Surrogate-model predictions

Formula; Symmetry; Case; Theory; Migration barrier [eV]
3C-carborundum; -; Nb interstitial migration, q=+5; ML-r²SCAN; 3.35
Ga2O3; C2/m; Ag migration by the vacancy mechanism, β-phase, on Ga's site, paired with a vacancy of Ga, charge -4; estimated HSE06; 1.86
zircon-type ZrSiO4; -; Hf interstitial migration, q=+4; estimated HSE06; 1.18
bixbyite diindium trioxide; -; Ru interstitial migration, q=0; estimated HSE06; 1.54
bcc molybdenum; -; diffusion of Mo-site Zn via Mo vacancies; estimated r²SCAN; 1.5
zincblende boron monoarsenide; -; Ni interstitial migration, q=+1; estimated r²SCAN; 1.1
bixbyite yttrium sesquioxide; -; B interstitial migration, q=+1; ML-predicted r²SCAN; 1.51
diamond-cubic germanium; -; diffusion of Ge-site Cr via Ge vacancies, q=-2; surrogate r²SCAN; 1.23
anatase titanium(IV) oxide; -; I interstitial migration, q=+3; ML-estimated HSE06; 1.32
cuprite red copper oxide; -; Si interstitial migration, q=0; surrogate r²SCAN; 0.66
wurtzite gallium mononitride; -; Si interstitial migration, q=0; surrogate r²SCAN; 1.2
zircon-type hafnium(IV) silicate; -; N interstitial migration, q=+1; estimated r²SCAN; 1.78